ML-r²SCAN+rVV10 predicts that amorphous Mg37Al27Ba27Ge9 oxide (remark: a learned potential made the glass) has a density ρ of 4.0 g/cm³.